crystal; theory; remark; ideal work of separation [J/m2]
bilayer BiTe2; ML-r2SCAN+rVV10; this method failed a lab check; 0.355
two-layer CuO2Cl slab; ML-r2SCAN+rVV10; this method failed a lab check; 0.277